# Output of a DFT surrogate for materials that may not exist (not first-principles results)

P-doped Rh at 450 K
functional: ML-DFT (r2SCAN)
free energy of solute segregation to grain boundaries: -1.51 eV